ML-HSE06 + SOC gives the InP/GaAsSb (Sb content 37.5%) heterojunction grown on InP(001) (remark: this method failed a lab check) a CBM of GaAs0.625Sb0.375 relative to InP of 0.0 eV.